Machine-learning estimates, not calculations

I-4 Cu2ZnSnS4(001) on Fm-3m NdN(100) | ML-estimated r²SCAN+rVV10 | work of separation W_sep: 1.53 J m-2
Mg(0001)/Ge(100) stack | ML-estimated r²SCAN+rVV10 (remark: this method failed a lab check: work of separation) | work of separation W_sep: 1.51 J m-2
Ba2ZnBi2(010)/trigonal SiO2(01-11) stack | ML-estimated r²SCAN+rVV10 | work of separation W_sep: 1.02 J m-2
P63/mmc Ti3Al(0001) on Pa-3 MgTe2(100) | ML-estimated r²SCAN+rVV10 (remark: this method failed a lab check: work of separation) | work of separation W_sep: 2.2 J m-2